A fitted model's guesses for possibly hypothetical materials (not first-principles results):

Q: What does ML-r2SCAN give for MnInHfSe3 (manganese indium hafnium selenide) (P2_1/m, No. 11)?
A: The elastic stiffness constant C66 is 17.6 GPa.

Task: estimate the ML-r2SCAN+rVV10 result for CdAg2CSe2S2 (C2, No. 5).
Answer: elastic stiffness constant C66 13.2 GPa

Q: What does ML-r2SCAN give for ZrSb (P4bm)?
A: The elastic stiffness constant C66 is 99.0 GPa.

Task: estimate the ML-r2SCAN result for Ca4C2P (Cmcm, No. 63).
Answer: elastic stiffness constant C66 40.9 GPa

Task: estimate the ML-r2SCAN+rVV10 result for C16H14ICl3O2 (P1, No. 1).
Answer: elastic stiffness constant C66 4.8 GPa

Task: estimate the ML-r2SCAN result for Mg2CoSn2 intermetallic (P2_1/m, No. 11).
Answer: elastic stiffness constant C66 32.4 GPa

Q: What does ML-r2SCAN give for Sc5ZrNi4 (P4/mmm)?
A: The elastic stiffness constant C66 is 45.2 GPa.

Q: What does ML-r2SCAN give for Hf5Ca4Mg intermetallic (P4/mmm, No. 123)?
A: The elastic stiffness constant C66 is 22.6 GPa.